{"formula": "VGaSi30C32", "sg": "P-43m", "xc": "ML-r²SCAN+rVV10", "estimated bandgap [eV]": 1.4}
{"formula": "KSH", "sg": "P21/m", "case": "(001) face", "xc": "ML-r²SCAN", "VBM depth below vacuum [eV]": 4.8}
{"formula": "TiAlSi", "sg": "Cmcm", "xc": "ML-r²SCAN", "formation energy [eV atom⁻¹]": -0.5}
{"formula": "Mg2Cd3S5 (magnesium cadmium sulfide)", "sg": "I-4m2", "case": "temperature: 300", "xc": "ML-r²SCAN+rVV10", "isotope-pure κph at T = 300 K, averaged over directions (BTE, r2SCAN) [W/(m·K)]": 8}
{"formula": "Sr4Ca3Zn intermetallic", "sg": "P4/mmm", "xc": "ML-r²SCAN", "shear elastic modulus [GPa]": 9}
{"formula": "OsOCl3", "sg": "P42/mnm", "case": "(301) face", "xc": "ML-r²SCAN+rVV10", "surface energy γ [J/m2]": 0.2}
{"formula": "CuScS2(11-20)/SrBr2(110) heterojunction", "xc": "ML-r²SCAN+rVV10 with HSE06 band edges", "band offset VBM(CuScS2) − VBM(SrBr2) [eV]": 2.2}
{"formula": "Sc2IrCd intermetallic", "sg": "P4/mmm", "xc": "ML-r²SCAN", "bulk elastic modulus [GPa]": 104}
{"formula": "BeZnRe4B4", "sg": "P4/mbm", "xc": "ML-r²SCAN", "resistivity ρ at 300 K [μΩ·cm]": 41}
{"formula": "YSb3Te6", "sg": "P21/m", "xc": "ML-HSE06+D3", "formation energy [eV atom⁻¹]": -0.5}
{"formula": "Ba3UHf2O9 (barium uranium hafnium oxide)", "sg": "P-3m1", "case": "(01-12) face", "xc": "ML-r²SCAN+U+rVV10", "VBM depth below vacuum [eV]": 2.5}
{"formula": "TaIrSe4", "sg": "Cm", "xc": "ML-r²SCAN", "bulk elastic modulus [GPa]": 33}
{"formula": "monolayer Bi2Se3 on ZrC(100)", "xc": "ML-r²SCAN+rVV10 with HSE06 band edges", "remark": "this method failed a lab check", "electron barrier height [eV]": -0.8}
{"formula": "amorphous La40Al35Si25 oxide", "xc": "ML-r²SCAN", "remark": "a learned potential made the glass", "estimated energy gap including band tails [eV]": 4.3}
{"formula": "NbSn5As2Se3", "sg": "I4/mcm", "case": "(112) surface", "xc": "ML-r²SCAN", "S adsorption energy (r2SCAN) [eV]": -0.8}
{"formula": "V3B2(100)/ZnO(11-20) interface", "xc": "ML-r²SCAN+rVV10 with HSE06 band edges", "remark": "this method failed a lab check", "electron barrier height [eV]": 0.0}
{"formula": "Ni5SiAs", "sg": "I-42d", "xc": "ML-r²SCAN", "formation energy [eV atom⁻¹]": -0.3}
{"formula": "CeYPaO6 (cerium yttrium protactinium oxide)", "sg": "C2/c", "xc": "ML-r²SCAN", "formation energy [eV atom⁻¹]": -3.8}
{"formula": "NaCuSe (sodium copper selenide)", "sg": "P4/nmm", "xc": "ML-r²SCAN", "CBM effective mass [m_e]": 0.14}
{"formula": "Sr3Sc5N8 (strontium scandium nitride)", "sg": "P21/m", "xc": "ML-r²SCAN", "formation energy [eV atom⁻¹]": -1.5}
{"formula": "PtZnSn intermetallic", "sg": "P63/mmc", "xc": "ML-r²SCAN", "Drude plasma frequency [eV]": 7.1}
{"formula": "AgSbOS", "sg": "P21", "case": "(101) face, from the bulk band edges", "xc": "ML-r²SCAN", "VBM depth below vacuum [eV]": 5.2}
{"formula": "MgCoPd intermetallic", "sg": "Imma", "case": "(011) face", "xc": "ML-r²SCAN", "electron work function [eV]": 3.5}
{"formula": "In0.75Al0.125Ga0.125As/AlP on InAs(001)", "xc": "ML-HSE06 + spin-orbit coupling", "remark": "this method failed a lab check", "band offset CBM(AlP) − CBM(In0.75Al0.125Ga0.125As) [eV]": 0.3}